Estimated by a model fitted to DFT

estimated HSE06 predicts that one Sr atom in place of a host Si atom next to the As_Si substitutional defect in diamond cubic Si [Fd-3m] has a binding energy when E_F lies at the valence band's top of 0.38 eV.
estimated HSE06 predicts that F substituting for O paired with interstitial Li in α-quartz SiO2 [P3221] has an energy gain upon F_O(-1) + Li_i(+1) → F_O–Li_i(0) of 1.76 eV.
surrogate HSE06 gives O on N's site next to Sn on B's site in cubic BN a binding energy (attraction positive) for O_N(+1) + Sn_B(+1) → O_N–Sn_B(+2) of -0.72 eV.
ML-estimated HSE06 predicts that the nearest-neighbour pair of Se occupying one O site and the Ga-on-Ge substitution in rutile GeO2 [P42/mnm] has a stabilization energy of the pair in Ga_Ge(-1) + Se_O(+2) → Ga_Ge–Se_O(+1) of 1.12 eV.
ML-estimated HSE06 predicts that Ca on the Mg sublattice directly beside a single H interstitial in rock-salt MgO has a fixed-charge binding energy for Ca_Mg(0) + H_i(-1) → Ca_Mg–H_i(-1) of 0.29 eV.
ML-HSE06 gives the Be_Zr substitutional defect as a nearest neighbour of S at a site normally held by O in Hf0.5Zr0.5O2 in hafnia's polar orthorhombic form, with Hf and Zr in alternate (001) planes a binding energy (positive if they attract) (Be_Zr(-2) + S_O(+2) → Be_Zr–S_O(0)) of 2.75 eV.
ML-HSE06 predicts that a nearest-neighbor pair of boron at a gallium site and arsenic replacing a gallium atom in wurtzite GaN has a neutral-state association energy of 0.49 eV.
ML-HSE06 gives the nearest-neighbour pair of one F atom in an interstitial position and C at a site normally held by Al in alpha-Al2O3 [R-3c] a binding energy (positive if they attract) (C_Al(-1) + F_i(-1) → C_Al–F_i(-2)) of 1.03 eV.